{"compound": "Hf2IrGa8", "space_group": "P4/mmm", "method": "ML-r2SCAN meta-GGA", "lowest unscreened intraband plasma energy over electric-field directions [eV]": 3.92}
{"compound": "La8Si3PAl4", "space_group": "R-3m, no. 166", "method": "ML-r2SCAN meta-GGA", "lowest unscreened intraband plasma energy over electric-field directions [eV]": 1.47}
{"compound": "WNb8", "space_group": "I4/mmm, no. 139", "method": "ML-r2SCAN meta-GGA", "lowest unscreened intraband plasma energy over electric-field directions [eV]": 7.32}
{"compound": "Pd4Cu2MoSn", "space_group": "P4/mmm, no. 123", "method": "ML-r2SCAN meta-GGA", "lowest unscreened intraband plasma energy over electric-field directions [eV]": 3.28}
{"compound": "Ag4Au3Si", "space_group": "Immm, no. 71", "method": "ML-r2SCAN meta-GGA", "lowest unscreened intraband plasma energy over electric-field directions [eV]": 5.78}
{"compound": "HfCr2Pt5", "space_group": "I4/mmm, no. 139", "method": "ML-r2SCAN meta-GGA", "lowest unscreened intraband plasma energy over electric-field directions [eV]": 2.59}
{"compound": "YNi2Sb2", "space_group": "Cmcm, no. 63", "method": "ML-r2SCAN meta-GGA", "lowest unscreened intraband plasma energy over electric-field directions [eV]": 2.81}
{"compound": "Y2FeSn3As", "space_group": "P4/mmm", "method": "ML-r2SCAN meta-GGA", "lowest unscreened intraband plasma energy over electric-field directions [eV]": 2.37}
{"compound": "Pd5PtSn2", "space_group": "Pbam", "method": "ML-r2SCAN meta-GGA", "lowest unscreened intraband plasma energy over electric-field directions [eV]": 1.96}
{"compound": "NdIr4B", "space_group": "P6/mmm, no. 191", "method": "ML-r2SCAN meta-GGA", "lowest unscreened intraband plasma energy over electric-field directions [eV]": 3.10}
{"compound": "NaCu2Te2", "space_group": "I4/mmm, no. 139", "method": "ML-r2SCAN meta-GGA", "lowest unscreened intraband plasma energy over electric-field directions [eV]": 1.52}
{"compound": "La3Ga2Sn4", "space_group": "Immm, no. 71", "method": "ML-r2SCAN meta-GGA", "lowest unscreened intraband plasma energy over electric-field directions [eV]": 2.49}
{"compound": "Ra4La4Ge3Sb7", "space_group": "P2/m, no. 10", "method": "ML-r2SCAN+rVV10", "lowest unscreened intraband plasma energy over electric-field directions [eV]": 0.82}
{"compound": "Pr3Rh2PdGe3", "space_group": "P-62m, no. 189", "method": "ML-r2SCAN meta-GGA", "lowest unscreened intraband plasma energy over electric-field directions [eV]": 2.50}
{"compound": "Li5Ta3Si3B7Ru", "space_group": "Pm, no. 6", "method": "ML-r2SCAN meta-GGA", "lowest unscreened intraband plasma energy over electric-field directions [eV]": 1.34}
{"compound": "Pd8CuIn2", "space_group": "Cm, no. 8", "method": "ML-r2SCAN meta-GGA", "lowest unscreened intraband plasma energy over electric-field directions [eV]": 3.94}
{"compound": "Ca5ZnSiPt2", "space_group": "P2/m, no. 10", "method": "ML-r2SCAN meta-GGA", "lowest unscreened intraband plasma energy over electric-field directions [eV]": 1.81}
{"compound": "Ba5SrMg6", "space_group": "Immm, no. 71", "method": "ML-r2SCAN meta-GGA", "lowest unscreened intraband plasma energy over electric-field directions [eV]": 2.90}
{"compound": "Sr2Ag5Si4", "space_group": "Fmmm", "method": "ML-r2SCAN meta-GGA", "lowest unscreened intraband plasma energy over electric-field directions [eV]": 3.13}
{"compound": "MgZr2Ir2", "space_group": "P4/mbm", "method": "ML-r2SCAN meta-GGA", "lowest unscreened intraband plasma energy over electric-field directions [eV]": 3.84}
{"compound": "Ca4InP4", "space_group": "P42/nmc, no. 137", "method": "ML-r2SCAN+rVV10", "lowest unscreened intraband plasma energy over electric-field directions [eV]": 1.66}
{"compound": "Pt5Zn", "space_group": "C2/m, no. 12", "method": "ML-r2SCAN meta-GGA", "lowest unscreened intraband plasma energy over electric-field directions [eV]": 4.66}
{"compound": "ordered Sn2In2.5Al0.5", "space_group": "P4/mmm, no. 123", "method": "ML-r2SCAN meta-GGA", "lowest unscreened intraband plasma energy over electric-field directions [eV]": 8.63}
{"compound": "Ba2Ni4InTi3", "space_group": "P-4m2", "method": "ML-r2SCAN meta-GGA", "lowest unscreened intraband plasma energy over electric-field directions [eV]": 1.55}